Estimated by a model fitted to DFT

quartz-type GeO2, interstitial B atoms [+3] | estimated r2SCAN | diffusion barrier 0.88 eV
zinc-blende AlAs, -1 state of Sb interstitial | ML-r2SCAN | migration barrier 0.91 eV
zinc-blende CdTe, vacancy-assisted Nb on Cd sites (with V_Cd) in charge state +1 | ML-predicted HSE06 | activation energy for migration 1.57 eV
Ga2O3, Br_O with a neighbouring V_O in the +3 charge state, β-phase | surrogate HSE06 | migration barrier 2.45 eV
HfO2, Fe atom at an interstitial site in charge state +3, monoclinic | surrogate r2SCAN | kinetic barrier to long-range diffusion 3.25 eV
ordered zincblende SiGe (space group F-43m, #216), interstitial vanadium diffusion, neutral charge state | ML-predicted r²SCAN | migration barrier 1.48 eV
ZrSiO4 (space group I41/amd), N in interstitial configuration, q = +1, zircon-type | ML-estimated r2SCAN | hopping barrier for long-range diffusion 1.87 eV
BeO, Sb interstitial [0], wurtzite | ML-HSE06 | activation energy for migration 1.26 eV
TiO2 (space group P42/mnm), Y_Ti–V_Ti complex with charge -5, rutile | estimated HSE06 | migration energy 2.05 eV
GaP (space group F-43m), Ga-site Ni with an adjacent Ga vacancy carrying total charge 0, zinc-blende | ML-HSE06 | activation energy for migration 2.39 eV
Si2N2O, Mn interstitial carrying total charge +3, orthorhombic | estimated r2SCAN | migration enthalpy 0.67 eV
bixbyite Sc2O3, vacancy-assisted Ta on Sc sites (with V_Sc) [-1] | surrogate r2SCAN | migration barrier 3.13 eV